Estimated by a model fitted to DFT

1. diamond cubic Si, zinc replacing a silicon atom beside substitutional gold on the silicon sublattice: estimated HSE06 (remark: shallow levels aren't counted) -1/-2 thermodynamic level (from VBM) 1.11 eV
2. monoclinic HfO2, nearest-neighbor pair of a vacant Hf site and substitutional N on the O sublattice: surrogate HSE06 (remark: shallow levels aren't counted) -3/-5 level, VBM-referenced 3.26 eV
3. zinc-blende SiC, Zn substituting for C as a nearest neighbour of Zn at a site normally held by C: ML-HSE06 (remark: shallow levels aren't counted) ε(+2/+1) above the valence band maximum 0.28 eV
4. monoclinic Ga2O3, single Se atom replacing O adjacent to one S atom in place of a host O atom: ML-predicted HSE06 (remark: shallow levels aren't counted) position of the +4/+2 level above the VBM 0.96 eV
5. rhombohedral perovskite LaAlO3, Zr atom occupying a La site next to a La vacancy: surrogate HSE06 (remark: shallow levels aren't counted) ε(+1/0) referenced to the valence band edge 0.37 eV
6. bixbyite In2O3 in Ia-3, Ag_In-F_O complex: ML-HSE06 (remark: shallow levels aren't counted) energy of the +2/+1 transition above the valence band top 0.09 eV
7. α-Al2O3, first-neighbour pair formed by Zr occupying one Al site and Sr on the Al sublattice: ML-predicted HSE06 (remark: shallow levels aren't counted) thermodynamic charge transition level (0/-1) from the valence band 6.62 eV
8. wurtzite AlN, single Fe atom replacing Al paired with As at a site normally held by N at nearest-neighbour distance: estimated HSE06 (remark: shallow levels aren't counted) position of the +1/0 level above the VBM 1.86 eV